Surrogate-model predictions

When YB6(111) on a BaMoO3(111) substrate is calculated with ML-estimated r²SCAN+rVV10, the work of separation is 3.2 J/m2.
When TaNi3(010) on a Fe3Al2Si4(001) substrate is calculated with ML-estimated r²SCAN+rVV10, the work of separation is 5 J/m2.
We ran ML-estimated r²SCAN+rVV10 on LuRh2(111) on a VRh3(100) substrate and found that its work of separation is 4.9 J/m2.
When InS(101) on a Ba2CaWO6(101) substrate is calculated with ML-estimated r²SCAN+rVV10, the work of separation is 1.2 J/m2.